ML estimates (not calculations).

K2Li4Fe2O5 in P4_2/mnm, tetragonal
functional: ML-r²SCAN+U
largest sphere-integrated spin magnetic moment: 3.31 μ_B

gadolinium pyrosilicate in Fd-3m, cubic
functional: ML-DFT (r2SCAN)
largest sphere-integrated spin magnetic moment: 6.88 μ_B

Sr4Cr2Sb2Se9S3 in P-3m1, trigonal
functional: ML-r²SCAN+U
largest sphere-integrated spin magnetic moment: 2.90 μ_B

BaCoRhO6 in P1, triclinic
functional: ML-r²SCAN+U
largest sphere-integrated spin magnetic moment: 1.09 μ_B

ZnYV2O6 in Pc, monoclinic
functional: ML-r²SCAN+U
largest sphere-integrated spin magnetic moment: 1.39 μ_B

Eu2OSe2 in Cmmm
functional: ML-DFT (r2SCAN)
largest sphere-integrated spin magnetic moment: 6.36 μ_B

BiMo2F11 in Ibam, orthorhombic
functional: ML-r²SCAN+U
largest sphere-integrated spin magnetic moment: 1.14 μ_B

Rb3Pa2Co9SnBi6S12 in C2, monoclinic
functional: ML-r²SCAN+rVV10
largest sphere-integrated spin magnetic moment: 1.30 μ_B